Estimated by a model fitted to DFT

1. Pd3Sn (100) (Pm-3m) on SrNbO3 (010) (Pnma): ML-predicted r2SCAN+rVV10 ideal work of separation 2.69 J/m2